Machine-learning estimates, not calculations

At the ML-r2SCAN level, the +1 state of Pd_i in GaAs (zinc-blende) shows an energy barrier for diffusion (excluding formation) of 0.22 eV.